Rough figures, taken from calculations and perturbed at random

When Li on Be's site next to Li on Be's site in wurtzite BeO (P63mc) is calculated with approximate DFT-HSE06, the (1+/0) CTL above the VBM is -0.16 eV. When a barium-for-hafnium substitution neighboring a tantalum-for-hafnium substitution in monoclinic HfO<sub>2</sub> is calculated with approximate DFT-HSE06, the pairing energy (positive if bound) for Ba<sub>Hf</sub><sup>2-</sup> + Ta<sub>Hf</sub><sup>0</sup> ⇌ (Ba<sub>Hf</sub>-Ta<sub>Hf</sub>)<sup>2-</sup> is 0.28 eV. When C on O's site next to F on O's site in HfZrO4 (Pc) (an ordered alloy) is calculated with approximate DFT-HSE06, the (1-/2-) CTL above the VBM is 5.51 eV. We ran approximate DFT-HSE06 on a boron-for-carbon substitution neighboring a hydrogen interstitial defect in 4H-SiC and found that its pairing energy (positive if bound) for B<sub>C</sub><sup>1-</sup> + H<sub>i</sub><sup>1-</sup> ⇌ (B<sub>C</sub>-H<sub>i</sub>)<sup>2-</sup> is -0.63 eV. We ran approximate DFT-HSE06 on a vanadium interstitial defect in diamond cubic Si and found that its donor ionization energy (1+/0) is 0.19 eV. We ran approximate DFT-r2SCAN on diffusion of interstitial argon in corundum Al<sub>2</sub>O<sub>3</sub> (neutral charge state) (remark: The lowest form's or the saddle's largest moves, in the smaller cell and then in HSE06, add up to over 0.8 Å, so HSE06's value is less sure) and found that its migration energy barrier E<sub>m</sub> parallel to the (0 0 1) plane is 1.24 eV. When diffusion of interstitial chlorine in orthorhombic Si<sub>2</sub>N<sub>2</sub>O (1- charge state) is calculated with approximate DFT-r2SCAN, the migration energy (E<sub>m</sub>) parallel to [0 0 1] is 0.45 eV. When diffusion of interstitial manganese in diamond-cubic Ge (2+ charge state, unpaired electrons: 5) is calculated with approximate DFT-HSE06, the 3D migration barrier is 0.28 eV. When Cl on Se's site next to Re on W's site in 2H-WSe2 (P63/mmc) is calculated with approximate DFT-HSE06 (remark: the donor level of Re_W is probably too deep), the pairing energy (positive if bound) for neutral defects is 1.24 eV. We ran approximate DFT-HSE06 on a lithium-for-gallium substitution neighboring a manganese-for-gallium substitution in hexagonal GaN and found that its pairing energy (positive if bound) for Li<sub>Ga</sub><sup>0</sup> + Mn<sub>Ga</sub><sup>1+</sup> ⇌ (Li<sub>Ga</sub>-Mn<sub>Ga</sub>)<sup>1+</sup> is 1.44 eV. We ran approximate DFT-r2SCAN on Cl migration by the vacancy mechanism in CaF2 (Fm-3m) (fluorite-type, on F's site, paired with a vacancy of F, charge +1) and found that its 3D migration barrier is 0.91 eV. When an yttrium-for-titanium substitution neighboring an yttrium-for-titanium substitution in anatase TiO<sub>2</sub> is calculated with approximate DFT-HSE06 (remark: the host may rearrange around Y_Ti–Y_Ti(+2); the host may rearrange around Y_Ti–Y_Ti(+1)), the (2+/1+) CTL above the VBM is 0.68 eV. When Al on Sn's site next to In on Sn's site in rutile SnO2 (P42/mnm) is calculated with approximate DFT-HSE06 (remark: Al_Sn–In_Sn(+2) can rearrange into a lower defect; the host may rearrange around Al_Sn–In_Sn(+2)), the pairing energy (positive if bound) for Al<sub>Sn</sub><sup>1+</sup> + In<sub>Sn</sub><sup>1+</sup> ⇌ (Al<sub>Sn</sub>-In<sub>Sn</sub>)<sup>2+</sup> is 0.91 eV. When a hafnium-for-zirconium substitution neighboring a fluorine interstitial defect in monoclinic ZrO<sub>2</sub> is calculated with approximate DFT-HSE06 (remark: Hf_Zr–F_i can rearrange into a lower defect), the acceptor ionization energy (0/1-) is 1.36 eV. When a beryllium-for-gallium substitution neighboring a tin-for-gallium substitution in β-Ga<sub>2</sub>O<sub>3</sub> (C2/m) is calculated with approximate DFT-HSE06, the pairing energy (positive if bound) for Be<sub>Ga</sub><sup>1-</sup> + Sn<sub>Ga</sub><sup>1+</sup> ⇌ (Be<sub>Ga</sub>-Sn<sub>Ga</sub>)<sup>0</sup> is 0.81 eV. We ran approximate DFT-HSE06 on a copper-for-gallium substitution neighboring a tellurium-for-arsenic substitution in zinc-blende GaAs and found that its pairing energy (positive if bound) for Cu<sub>Ga</sub><sup>2-</sup> + Te<sub>As</sub><sup>1+</sup> ⇌ (Cu<sub>Ga</sub>-Te<sub>As</sub>)<sup>1-</sup> is 0.65 eV. When Ga on Sb's site next to Si on Sb's site in zinc-blende GaSb (F-43m) is calculated with approximate DFT-HSE06, the (2-/3-) CTL above the VBM is 0.56 eV. When Si on Al's site next to a vacancy of N in wurtzite AlN (P63mc) is calculated with approximate DFT-HSE06 (remark: Si_Al–v_N(+4) may not be converged), the pairing energy (positive if bound) for Si<sub>Al</sub><sup>1+</sup> + V<sub>N</sub><sup>3+</sup> ⇌ (Si<sub>Al</sub>-V<sub>N</sub>)<sup>4+</sup> is -1.57 eV. We ran approximate DFT-HSE06 on a vacancy of Y next to interstitial H in cubic Y2O3 (Ia-3) (remark: the host may rearrange around v_Y–H_i(+1)) and found that its (1+/2-) CTL above the VBM is 1.3 eV. We ran approximate DFT-HSE06 on C on Si's site next to a vacancy of Si in zinc-blende SiGe (F-43m) (an ordered alloy) (remark: C_Si–v_Si(0) can rearrange into a lower defect; C_Si–v_Si can rearrange into a lower defect; C_Si(0) can rearrange into a lower defect) and found that its pairing energy (positive if bound) for C<sub>Si</sub><sup>0</sup> + V<sub>Si</sub><sup>0</sup> ⇌ (C<sub>Si</sub>-V<sub>Si</sub>)<sup>0</sup> is 0.52 eV. We ran approximate DFT-HSE06 on an oxygen-for-arsenic substitution neighboring an oxygen-for-arsenic substitution in B3 AlAs and found that its pairing energy (positive if bound) for p-type limit, E<sub>F</sub> = E<sub>v</sub> is 0.26 eV. We ran approximate DFT-HSE06 on Se on S's site next to a vacancy of S in 2H-MoS2 (P63/mmc) and found that its pairing energy (positive if bound) for E<sub>F</sub> = E<sub>v</sub> + E<sub>g</sub>/2 is -0.15 eV. When Ga on Si's site next to Ge on Si's site in alpha-quartz SiO2 (P3221) is calculated with approximate DFT-HSE06, the (1+/0) CTL above the VBM is -0.03 eV. We ran approximate DFT-HSE06 on Al on C's site in C (Fd-3m) and found that its (0/1-) CTL below the CBM is 5.17 eV.